Within ML-r²SCAN+rVV10 with HSE06 band edges, a film of Ni(111) on Sc2Si2O7(111) (thortveitite type) is found to have a Schottky barrier height for electrons of 2.29 eV.